crystalline Ti3HfC4 deposited on a-HfO2, interfacial oxygen 7 nm⁻²; ML-DFT-r2SCAN (remark: a learned potential made the glass); work of separation W_sep without relaxation 3.18 J m⁻²
rhombohedral GaNO8TiZn6 (No. 146); ML-DFT-r2SCAN; bulk modulus K 146 GPa
crystalline Hf3ZrC4 on amorphous Al2O3 with 2 O/nm² between them; ML-DFT-r2SCAN (remark: a learned potential made the glass; this method failed a lab check); effective work function (EWF) 3.65 eV
triclinic Fe5Ir4Ti6W5 (No. 1); ML-DFT-r2SCAN; bulk modulus K 224 GPa
AgNbO3/KNb0.5Sb0.5O3 on Sr0.5Pb0.5Hf0.75Ge0.25O3(001); an ML model of a dielectric-dependent hybrid + SOC (remark: this method failed a lab check); valence band lineup (AgNbO3 measured from KNb0.5Sb0.5O3) 1.00 eV
orthorhombic InMnSe3Ti (No. 31); ML-r²SCAN+rVV10; bulk modulus K 35.1 GPa
KNaCe2Se4 (P2/m); ML-r²SCAN+rVV10; formation energy -1.98 eV per atom
orthorhombic BaCuO3Sr (No. 51), (100) face, from the bulk band edges; ML-DFT-r2SCAN; valence band maximum below the vacuum level 2.89 eV